Compound & Space group & Case & Functional & E$_f$ [eV] \\
\hline
Mg$_5$O$_8$ & C2/m & neutral V$_{Mg}$ defect, Mg-rich growth conditions & ML-r2SCANh & 7.83 \\
BPO$_3$ & Pnma & neutral V$_{O}$ defect, O-rich growth conditions & ML-r2SCAN+U & 4.86 \\
Ga$_3$YO$_6$ & P$\bar{1}$ & neutral V$_{Ga}$ defect, Ga-rich growth conditions & ML-r²SCAN & 8.97 \\
triclinic perovskite BiNiO$_3$ & - & neutral V$_{O}$ defect, O-rich growth conditions & ML-r2SCAN+U & 1.43 \\
ordered Al$_2$Ge$_{0.125}$Si$_{0.875}$Se & I$\bar{4}$ & neutral V$_{Al}$ defect, Al-rich growth conditions & ML-r²SCAN & 1.78 \\
Nb17Ru25Fe6Ge16 & I-43m & neutral Nb vacancy, Nb-rich & ML-r²SCAN & 1.48 \\
V$_3$CaIr$_2$O$_9$ & C2/c & neutral v$_{V}$ defect, V-rich growth conditions & ML-r²SCAN & 4.26 \\
PtAu$_2$Sn$_4$ & R$\bar{3}$m & neutral V$_{Sn}$ defect, Sn-rich growth conditions & ML-r2SCAN+rVV10 & 1.04 \\
TaZn$_{12}$Si$_9$Ru$_3$Pt$_4$ & P1 & neutral V$_{Ru}$ defect, Ru-rich growth conditions & ML-r²SCAN & 2.47 \\
K2FeTe2 & Ibam & neutral K vacancy, K-rich & ML-r2SCAN+rVV10 & 2.19 \\
TiIrO$_4$ & Cmmm & neutral V$_{O}$ defect, O-rich growth conditions & ML-r²SCAN & 3.67 \\
CaScO$_2$ & Fd$\bar{3}$m & neutral V$_{O}$ defect, O-rich growth conditions & ML-r²SCAN & 6.96 \\
Fe3ZnN & Pm-3m & neutral N vacancy, N-rich & ML-r²SCAN & 1.07 \\
TiFe3Ga4 & I4/mmm & neutral Fe vacancy, Fe-rich & ML-r²SCAN & 0.35 \\
Sc3Pt12Ir & P4/mmm & neutral Ir vacancy, Ir-rich & ML-r²SCAN & 0.32 \\
BaAgCrSe$_3$ & P2$_1$/m & neutral V$_{Se}$ defect, Se-rich growth conditions & ML-r²SCAN & 1.99 \\
Ba$_2$NiCu & C2/c & neutral V$_{Cu}$ defect, Cu-rich growth conditions & ML-r²SCAN & 0.32 \\
LaMoN$_3$ & R3c & neutral V$_{N}$ defect, N-rich growth conditions & ML-r²SCAN & 1.30 \\
Sn$_2$IrO$_6$ & Pbcn & neutral V$_{O}$ defect, O-rich growth conditions & ML-r²SCAN & 3.57 \\
Pt$_2$Pd & I4$_1$/amd & neutral V$_{Pt}$ defect, Pt-rich growth conditions & ML-r²SCAN & 0.85 \\
NaCa$_3$Mn$_4$N$_8$ & R$\bar{3}$m & neutral V$_{N}$ defect, N-rich growth conditions & ML-r²SCAN & -0.10 \\
Pa$_3$VGa$_4$O$_{16}$ & P$\bar{1}$ & neutral v$_{O}$ defect, O-rich growth conditions & ML-r²SCAN & 3.34 \\
K$_2$BiOsO$_6$ & Fm$\bar{3}$m & neutral V$_{O}$ defect, O-rich growth conditions & ML-r²SCAN & 1.91 \\
KTaCl6 & P21/c & neutral Cl vacancy, Cl-rich & ML-r2SCAN+rVV10 & 3.04 \\